Neural-network predictions for materials that may not exist (not simulated directly).

We ran ML-r2SCAN with HSE06 band edges on zirconium-site vanadium in ZrGe$_2$O$_4$ (#135) (remark: further charges may be stable) and found that its trap level E$_t$ − E$_v$ (-/0) is 1.11 eV.